Estimates for ideal, clean interfaces

We ran estimated r2SCAN+rVV10 on tetragonal ZrSiS(001) deposited on monoclinic MgV<sub>2</sub>O<sub>6</sub>(001) (remark: this method failed a lab check: work of separation) and found that its W<sub>sep</sub> is 0.4 J m⁻².
When R32 Ni3S2(10-11) on Pm-3m NbRh3(100) is calculated with estimated r2SCAN+rVV10, the W<sub>sep</sub> is 3.19 J m⁻².